Machine-learning estimates, not calculations

a film of Pm-3m ScRh3 (111) on P-3m1 CaMg2Sb2 (0001) was studied in ML-estimated r2SCAN+rVV10 (remark: this method failed a lab check: work of separation), where its W_sep equals 1.88 J m-2.
Within ML-estimated r2SCAN+rVV10, a film of Pm-3m NdCd (110) on Fd-3m YPt2 (111) is found to have a W_sep of 2.92 J m-2.
Cmce KO(110) on R-3m YOF(01-12) was studied in ML-estimated r2SCAN+rVV10, where its W_sep equals 0.65 J m-2.
Within ML-estimated r2SCAN+rVV10, a film of P6422 tantalum disilicide (0001) on F-43m cadmium sulfide (100) (remark: this method failed a lab check: work of separation) is found to have a W_sep of 1.77 J m-2.
a film of Fm-3m cadmium fluoride (111) on Pn-3m silver oxide (100) was studied in ML-estimated r2SCAN+rVV10, where its W_sep equals 0.98 J m-2.
Within ML-estimated r2SCAN+rVV10, Fddd TiGe2(111) on I4/mmm NbPd3(001) is found to have a W_sep of 3.47 J m-2.
Within ML-estimated r2SCAN+rVV10, Pmmn Ag3Sn(100) on Pnnm CuSe2(010) is found to have a W_sep of 0.86 J m-2.
Within ML-estimated r2SCAN+rVV10, the Sr-terminated strontium zirconate (101)–beryllium (0001) interface (remark: this method failed a lab check: a work of adhesion's change between two substrates) is found to have a W_sep of 0.97 J m-2.
Within ML-estimated r2SCAN+rVV10, Ibam Ti6Ge5(011) on P63/mcm Sc5Ge3(10-11) is found to have a W_sep of 2.73 J m-2.
P63/mmc Tb(0001) on I4/mmm Pa(110) was studied in ML-estimated r2SCAN+rVV10, where its W_sep equals 3.07 J m-2.
a film of I-42d copper aluminum disulfide (110) on F-43m indium phosphide (110) was studied in ML-estimated r2SCAN+rVV10, where its W_sep equals 0.48 J m-2.
Within ML-estimated r2SCAN+rVV10, a film of Fd-3m PrMg2 (111) on P63/mmc titanium (0001) is found to have a W_sep of 2.61 J m-2.
Within ML-estimated r2SCAN+rVV10, a film of Fm-3m nickel (100) on Pm-3m BaNbO3 (110) is found to have a W_sep of 1.9 J m-2.
Within ML-estimated r2SCAN+rVV10, a film of I4/mcm dinickel boride (110) on Pnma SrGd2O4 (001) (remark: this method failed a lab check: work of separation) is found to have a W_sep of 1.49 J m-2.
Within ML-estimated r2SCAN+rVV10, a film of Pm-3m cobalt aluminide (100) on Pnma lanthanum yttrium oxide (100) (remark: this method failed a lab check: work of separation) is found to have a W_sep of 2.35 J m-2.
the tantalum pentoxide (100)–rhenium (0001) interface was studied in ML-estimated r2SCAN+rVV10 (remark: this method failed a lab check: a work of adhesion's change between two substrates), where its W_sep equals 1.3 J m-2.